Surrogate-model predictions

Formula, Space group, Case, Functional, Remark, Result
beta-Ga2O3, -, Be_Ga-Cr_i complex, estimated HSE06, shallow levels aren't counted, thermodynamic charge transition level (+2/+1) from the valence band 1.95 eV
A-La2O3, -, Na_La-Cl_i complex, ML-estimated HSE06, shallow levels aren't counted, ε(+1/-1) above the valence band maximum 1.17 eV
monoclinic ZrO2, -, first-neighbour pair formed by Sr at a site normally held by Zr and a single K atom replacing Zr, surrogate HSE06, shallow levels aren't counted, -3/-5 level relative to the VBM 2.46 eV
HfZrO4, Pc, "yttrium on the hafnium site paired with a chromium interstitial, an ordered alloy", ML-HSE06, shallow levels aren't counted, position of the +2/+1 level above the VBM 2.28 eV